# A fitted model's guesses (not first-principles results)

We ran ML-r2SCAN+rVV10 on Y5Si2Br9 [P21/c] and found that its hole mass is 2.50 m_e.
We ran ML-r²SCAN on Ra4Co3O10 [P63/m] and found that its hole mass is 7.2 m_e.
When Cs3GeCd2F9 [P-3m1] is calculated with ML-r²SCAN, the hole mass is 1.26 m_e.
When Na2CdBr2Cl2 [Cmmm] is calculated with ML-r2SCAN+rVV10, the hole mass is 2.18 m_e.
When AcGaHfO5 [P4/n] is calculated with ML-r²SCAN, the hole mass is 2.58 m_e.
When Pb2(Se2)(SeH)2 [P1] is calculated with ML-r2SCAN+rVV10, the hole mass is 0.48 m_e.
We ran ML-r²SCAN on Rb2AgInF6 [R-3] and found that its hole mass is 3.14 m_e.
We ran ML-r²SCAN on Sr2BeSi2O7 [P2/c] and found that its hole mass is 4.9 m_e.
When K8Ti4O11 [P1] is calculated with ML-r2SCAN+U, the hole mass is 8.2 m_e.
When C8H4F4N2O [P-1] is calculated with ML-r2SCAN+rVV10, the hole mass is 7.4 m_e.
When RbCuAsO4 [C2/c] is calculated with ML-r²SCAN, the hole mass is 10.7 m_e.
When Bi10S14BrCl [Cmce] is calculated with ML-r2SCAN+rVV10, the hole mass is 1.39 m_e.
We ran ML-r2SCAN+U on ZnCoSnO4 [Imma] and found that its hole mass is 3.4 m_e.
We ran ML-r2SCAN+U on CuMo2O7 [P1] and found that its hole mass is 8.9 m_e.
When Pb(HF2)2 [Fddd] is calculated with ML-r²SCAN, the hole mass is 2.27 m_e.
We ran ML-r2SCAN+U+rVV10 on CsRbCoBr4 [P3] and found that its hole mass is 8.0 m_e.